# A fitted model's guesses for materials that may not exist

Calculations on WPt2Zn (P4/mmm) with ML-r²SCAN yield a DOS at the Fermi level of 0.427 per eV per atom.

With ML-r²SCAN, we obtain for Ca5Pt2Ag2 (Cmce) a DOS at the Fermi level of 0.473 per eV per atom.

Calculations on La2TiCuP2S2 (P-4m2) with ML-r²SCAN yield a DOS at the Fermi level of 0.393 per eV per atom.

Calculations on KCr8InCuGeSe16 (Pmn21) with ML-r²SCAN yield a DOS at the Fermi level of 0.185 per eV per atom.